* BaCoF₅ (space group C2/m, #12): ML-r²SCAN+U ΔE to next CB (same spin) 0.02 eV
* CrB₆Br₁₆ (space group P1̄, #2): ML-r²SCAN+rVV10 ΔE to next CB (same spin) 0.47 eV
* CuHg₂BS₄ (space group I4̄2m, #121): ML-r²SCAN+rVV10 ΔE to next CB (same spin) 1.21 eV
* BaFe₂(As₂O₇)F₂ (space group Pmmn, #59): ML-r²SCAN+U ΔE to next CB (same spin) 0.47 eV
* Cu2NiTaO6 (space group P1): ML-r²SCAN+U ΔE to next CB (same spin) 0.31 eV
* Ca2Fe(PO4)2 (space group P-1): ML-r²SCAN+U ΔE to next CB (same spin) 0.11 eV
* Cd₂Mn₃Ti(PO₄)₆ (space group P1, #1): ML-r²SCAN+U ΔE to next CB (same spin) 0.21 eV
* FrCs3Na2Eu2Br12 (space group P1): ML-r²SCAN+rVV10 ΔE to next CB (same spin) 3.43 eV
* F₃La₂PuO₆ (space group C2/m, #12): ML-r²SCAN ΔE to next CB (same spin) 0.04 eV
* YGdO₃ (space group Pnma, #62): ML-r²SCAN+U ΔE to next CB (same spin) 0.02 eV
* Sr₁₅Fe₂Ti₈O₃₅ (space group C2/c, #15): ML-r²SCAN ΔE to next CB (same spin) 0.14 eV
* CuAlTeS (space group Cc, #9): ML-r²SCAN ΔE to next CB (same spin) 0.22 eV